Provenance: each value below was estimated by a machine-learned model emulating the named method, and none was calculated or measured. Some random noise has been added.

The ML-predicted r2SCAN functional places the work of separation (relaxed separated slabs minus the joined interface, per unit area, with the impurity on its preferred side) for MoO2(010) (tugarinovite structure) coated with Re(0001), with N at a dose of 9.9e14 cm^-2 at the boundary (remark: not checked against measurements) at 0.2 J/m².
With the ML-predicted r2SCAN+rVV10 functional, the separation energy per unit area (after relaxation, impurity kept on the side that minimizes the energy) for Cd(0001) in contact with ZrO2(100) (polar orthorhombic hafnia structure) across an interface containing 1.0e15 F atoms per square centimetre (remark: this method failed a lab check: a work of adhesion's change between two substrates) works out to 1.51 J/m2.
Applied to the Ag(001)-on-Al-ended 211 MAX-type Ti2AlN(0001) interface carrying F at 6.5 atoms per nm² (remark: this method has passed no lab check, and failed one on pairs that react), ML-predicted r2SCAN+rVV10 gives the relaxed work of separation (impurity left on the energetically preferred surface) as 1.2 J/m².
Modelling the interface between Au(111) and Ti-ended 211 MAX-type Ti2SC(0001) containing 11.3 atoms of F per square nanometre (remark: not checked against measurements) with ML-predicted r2SCAN, one finds that the relaxed work of separation (cost per unit area of detaching the film, with the impurity on the more favourable face) is 0.1 J/m².
Checked the ML-predicted r2SCAN+rVV10 relaxed work of separation (cost per unit area of detaching the film, with the impurity on the more favourable face) for the Cu(111)-on-N-ended tungsten carbide-type TaN(0001) interface carrying 11.5 atoms/nm² of N (remark: this method has passed no lab check, and failed one on pairs that react) and got about 0.4 J/m².
Density functional theory with ML-predicted r2SCAN+rVV10 puts the relaxed film-substrate work of separation for V-ended A15-type V3Si(001) covered first with B at a coverage of 1/4 ML and then with Mg(0001) (remark: this method has passed no lab check, and failed one on pairs that react) at 2.25 J/m2.
Using ML-predicted r2SCAN+rVV10, we find that the interfacial work of separation (both surfaces relaxed, impurity retained by the one that binds it more strongly) for Tl(0001)/C40-type TaSi2(10-11) with an amount of S equivalent to 0.36 ML between film and substrate (remark: this method has passed no lab check, and failed one on pairs that react) is 1.00 J/m2.
The ML-predicted r2SCAN+rVV10 data give the relaxed separation work for the Os(0001)/PtCoO2(01-12) (delafossite structure) interface after the addition of Cl at an areal density of 5.8 nm^-2 (remark: this method has passed no lab check, and failed one on pairs that react) as 0.7 J/m².
We consider the Co(0001)/rock salt-type TiN(110) interface after the addition of an amount of P equivalent to 0.42 ML (remark: not checked against measurements), for which the ML-predicted r2SCAN separation energy per unit area (after relaxation, impurity kept on the side that minimizes the energy) is about 2.0 J/m².
Within the ML-predicted r2SCAN+rVV10 approximation, the separation energy per unit area (after relaxation, impurity kept on the side that minimizes the energy) for an overlayer of Cu(111) on rutile-type TiO2(110) with Ti at 0.21 monolayer coverage at the buried interface (remark: this method failed a lab check: a work of adhesion's change between two substrates) takes the value about 1.54 J/m2.
ML-predicted r2SCAN | Au(111) in contact with rock salt-type NbC(110) across an interface containing 4.0 atoms of F per square nanometre (remark: not checked against measurements) | interfacial work of separation | 1.1 J/m²
